| formula | symmetry | system | theory | remark | result |
|---|---|---|---|---|---|
| amorphous Si0.7Zr0.3O2 on InSb | - | - | ML-r2SCAN with hybrid band edges | a learned potential made the glass; this method failed a lab check | conduction band offset (insulator minus the semiconductor) 4.18 eV |
| SrPd2ZnSn | I-4m2 | Sn and Zn on each other's sites, charge: 0 | ML-DFT (r2SCAN) | - | site-exchange energy for two neighboring atoms 0.17 eV |
| a-P–Se (7 at.% P and 93 at.% Se) | - | - | ML-r2SCAN+rVV10 | a learned potential made the glass | elastic modulus (E) 11.9 GPa |
| GeS2 (germanium disulphide) | P21/m | at T = 300 K | ML-DFT (r2SCAN) | - | lattice thermal conductivity without isotope scattering 5.1 W/(m·K) |